Values estimated by a neural network for possibly hypothetical materials (not first-principles results).

C₁₂H₈N₄O (Fdd2, orthorhombic), (012) surface plane, from the bulk band edges; ML-HSE06; VBM depth below vacuum 6.52 eV
GaS₄SrY (P2₁/m, monoclinic), (012) surface plane, from the bulk band edges; ML-r²SCAN; VBM depth below vacuum 5.47 eV
In₆IrO₁₂ (R3̄, rhombohedral), (0001) surface plane, from the bulk band edges; ML-HSE06; VBM depth below vacuum 7.47 eV
Rb4Mg2PbSn (Amm2), (131) surface, from the bulk band edges; ML-HSE06; VBM depth below vacuum 2.50 eV
BCsP₄Si₃ (C2/m, monoclinic), (310) surface plane, from the bulk band edges; ML-r2SCAN+rVV10; VBM depth below vacuum 4.50 eV
Cu₂Ge₃O₈ (C2/m, monoclinic), (110) surface plane, from the bulk band edges; ML-r²SCAN; VBM depth below vacuum 7.09 eV
CdF₆MgRb₂ (Fm3̄m, cubic), (111) surface plane, from the bulk band edges; ML-r²SCAN; VBM depth below vacuum 6.67 eV
AgLa₂O₆RbZr (R3, rhombohedral), (112̄6) surface plane, from the bulk band edges; ML-HSE06; VBM depth below vacuum 4.86 eV
La3CuGeS7 (P63), (10-10) surface, from the bulk band edges; ML-r²SCAN; VBM depth below vacuum 5.47 eV
Ag₆Br₈Pb (Fm3̄m, cubic), (110) surface plane, from the bulk band edges; ML-HSE06; VBM depth below vacuum 6.41 eV
Ba₃HfO₅ (I4/mcm, tetragonal), (101) surface plane, from the bulk band edges; ML-HSE06; VBM depth below vacuum 4.92 eV
As₃Cr₂H₂Mn₃S₇ (P2₁/c, monoclinic), (101̄) surface plane, from the bulk band edges; ML-r²SCAN; VBM depth below vacuum 5.16 eV
HgS₂Zn (Pna2₁, orthorhombic), (100) surface plane, from the bulk band edges; ML-HSE06; VBM depth below vacuum 6.38 eV
ZnSiN2 (Pna21), (010) surface, from the bulk band edges; ML-HSE06; VBM depth below vacuum 7.10 eV
Lu₂O₄Sr (Pnma, orthorhombic), (201) surface plane, from the bulk band edges; ML-HSE06; VBM depth below vacuum 6.05 eV
Ba4B6O13 (I-43m), (110) surface, from the bulk band edges; ML-HSE06; VBM depth below vacuum 5.61 eV
Zn2TeSnSe4 (Pmn21), (010) surface, from the bulk band edges; ML-r2SCAN+rVV10; VBM depth below vacuum 5.45 eV
GeO₃Pb (Amm2, orthorhombic), (100) surface plane, from the bulk band edges; ML-r²SCAN; VBM depth below vacuum 5.91 eV
Al₂AsCuI₂ (I4̄m2, tetragonal), (116) surface plane, from the bulk band edges; ML-r²SCAN; VBM depth below vacuum 5.05 eV
C11H9N5OS (P-1), (011) surface, from the bulk band edges; ML-r2SCAN+U; VBM depth below vacuum 5.79 eV
RaSr2(O2)3 (P-1), (101) surface, from the bulk band edges; ML-HSE06; VBM depth below vacuum 4.87 eV
AsCdInS (R3m, rhombohedral), (112̄0) surface plane, from the bulk band edges; ML-r2SCAN+rVV10; VBM depth below vacuum 5.29 eV
BiAgHfS4 (Imma), (011) surface, from the bulk band edges; ML-r²SCAN; VBM depth below vacuum 4.65 eV
C₁₆H₁₄CdO₇ (P1̄, triclinic), (100) surface plane, from the bulk band edges; ML-r²SCAN; VBM depth below vacuum 5.94 eV
CsK2In(PO4)2 (P-3m1), (0001) surface, from the bulk band edges; ML-HSE06; VBM depth below vacuum 6.34 eV
LaTmO3 (Pnma), (011) surface, from the bulk band edges; ML-r²SCAN (remark: 4f levels left out); VBM depth below vacuum 4.59 eV
MoO₆Sc₂ (C2/c, monoclinic), (310) surface plane, from the bulk band edges; ML-r²SCAN; VBM depth below vacuum 7.41 eV
Cd₅S₄Te (R3m, rhombohedral), (112̄0) surface plane, from the bulk band edges; ML-r2SCAN+rVV10; VBM depth below vacuum 5.13 eV
La₃MnS₇Si (P6₃, hexagonal), (112̄0) surface plane, from the bulk band edges; ML-HSE06; VBM depth below vacuum 3.90 eV
SZn (P4₁, tetragonal), (101) surface plane, from the bulk band edges; ML-r2SCAN+rVV10; VBM depth below vacuum 6.50 eV
O₅PSb (C2/c, monoclinic), (001) surface plane, from the bulk band edges; ML-r²SCAN; VBM depth below vacuum 8.18 eV
CsMgPO₄·H₂O (Pmn2₁, orthorhombic), (110) surface plane, from the bulk band edges; ML-r²SCAN; VBM depth below vacuum 5.88 eV